Surrogate-model predictions for known or invented materials:

crystal	method	remark	n-type Schottky barrier height [eV]
HfPt₃/β-Ga₂O₃(001) interface	ML-r²SCAN with HSE06 band edges	this method failed a lab check	0.5
Sc₃Si₅/ZnO(0001) interface	ML-r²SCAN with HSE06 band edges	this method failed a lab check	-0.6
ScRh₃/GaN(000-1) interface	ML-r²SCAN with HSE06 band edges	this method failed a lab check	0.2
CuAl/Si(001) interface, with segregated Zr	ML-r²SCAN with HSE06 band edges	this method failed a lab check	0.3
SrVO₃/AlN(0001) interface	ML-r²SCAN with HSE06 band edges	this method failed a lab check	2.9
NiGa/4H-SiC(000-1) interface	ML-r²SCAN with HSE06 band edges	this method failed a lab check	1.6
YZn₃/InP(110) interface	ML-r²SCAN with HSE06 band edges	this method failed a lab check	0.1
V₂AlC/Cd₂SeTe(001) interface	ML-r²SCAN with HSE06 band edges	this method failed a lab check	-0.1
PdTe/6H-SiC(0001) interface	ML-r²SCAN with HSE06 band edges	this method failed a lab check	1.0
Mg₂Au/AlGaN₂(000-1) interface	ML-r²SCAN with HSE06 band edges	this method failed a lab check	1.9
OsO₂/AlGaN₂(10-10) interface	ML-r²SCAN with HSE06 band edges	this method failed a lab check	2.2
Hf₂Cu/GaAs(001) interface	ML-r²SCAN with HSE06 band edges	this method failed a lab check	0.4
CoSn₂/GaP(110) interface	ML-r²SCAN with HSE06 band edges	this method failed a lab check	1.3
La₃Se₄/InAlAs₂(001) interface	ML-r²SCAN with HSE06 band edges	this method failed a lab check	0.3
Hf₅Si₃/Si(110) interface, with segregated Te	ML-r²SCAN with HSE06 band edges	this method failed a lab check	0.3
Zr₂Ga/ZnSe(001) interface	ML-r²SCAN with HSE06 band edges	this method failed a lab check	1.0